Estimated by a model fitted to DFT

{"compound": "wurtzite GaN", "system": "Li on Ga's site next to a vacancy of Ga", "method": "ML-estimated HSE06", "remark": "shallow levels aren't counted", "-3/-4 level, VBM-referenced [eV]": 2.61}
{"compound": "silicon", "system": "extra Mn atom between lattice sites and a single P atom replacing Si side by side", "method": "surrogate HSE06", "remark": "shallow levels aren't counted", "(+2/+1) level measured from the valence band maximum [eV]": 0.54}
{"compound": "cubic Y2O3", "system": "vacancy of Y next to interstitial Cu", "method": "estimated HSE06", "remark": "shallow levels aren't counted", "transition level above valence band (0/-1) [eV]": 1.65}
{"compound": "baddeleyite-type HfO2", "system": "nearest-neighbor pair of Si replacing a Hf atom and K replacing a Hf atom", "method": "estimated HSE06", "remark": "shallow levels aren't counted", "position of the +1/0 level above the VBM [eV]": 0.98}
{"compound": "4H-SiC", "system": "single Te atom replacing C directly beside Al substituting for Si", "method": "ML-estimated HSE06", "remark": "shallow levels aren't counted", "transition level above valence band (+1/-1) [eV]": 2.86}
{"compound": "alpha-quartz SiO2", "space_group": "P3221", "system": "Ga occupying one Si site as a nearest neighbour of the H_i defect", "method": "ML-predicted HSE06", "remark": "shallow levels aren't counted", "location of ε(+1/0) above the valence band edge [eV]": 0.23}
{"compound": "HfZrO4", "space_group": "Pc", "system": "Zn on Zr's site next to interstitial K, an ordered alloy", "method": "ML-HSE06", "remark": "shallow levels aren't counted", "location of ε(+2/+1) above the valence band edge [eV]": 0.44}
{"compound": "zinc-blende GaP", "system": "Ag_Ga-S_P pair", "method": "ML-HSE06", "remark": "shallow levels aren't counted", "0/-1 level relative to the VBM [eV]": 0.47}
{"compound": "wurtzite ZnO", "system": "N_O-Ta_Zn pair", "method": "ML-predicted HSE06", "remark": "shallow levels aren't counted", "+2/+1 thermodynamic level (from VBM) [eV]": 2.34}
{"compound": "zircon-type HfSiO4", "system": "F on O's site next to interstitial Be", "method": "ML-predicted HSE06", "remark": "shallow levels aren't counted", "-1/-3 charge-state transition energy above the VBM [eV]": 6.85}
{"compound": "β-Ga2O3", "system": "W on Ga's site next to interstitial Cr", "method": "ML-estimated HSE06", "remark": "shallow levels aren't counted", "thermodynamic +4/+3 level above the valence band [eV]": 1.75}
{"compound": "ZnTe", "space_group": "F-43m", "system": "nearest-neighbor pair of an O_i interstitial and tungsten at a zinc site", "method": "ML-predicted HSE06", "remark": "shallow levels aren't counted", "transition level above valence band (+2/+1) [eV]": 0.51}
{"compound": "wurtzite AlN", "system": "Fe_Al-Si_Al pair", "method": "ML-predicted HSE06", "remark": "shallow levels aren't counted", "+1/0 ionization level above the VBM [eV]": 2.74}
{"compound": "zinc-blende AlAs", "system": "Hf_Al-Re_Al complex", "method": "ML-HSE06", "remark": "shallow levels aren't counted", "ε(+3/+2) − E_V [eV]": 0.12}
{"compound": "SiGe, ordered as zinc blende (the real alloy is random)", "system": "Na at an interstitial site as a nearest neighbour of interstitial Na", "method": "surrogate HSE06", "remark": "shallow levels aren't counted", "ε(+2/0) above the valence band maximum [eV]": 0.94}
{"compound": "tetragonal SrTiO3", "space_group": "I4/mcm", "system": "single C interstitial as a nearest neighbour of the Te_O substitutional defect", "method": "estimated HSE06", "remark": "shallow levels aren't counted", "location of ε(+6/+4) above the valence band edge [eV]": 1.27}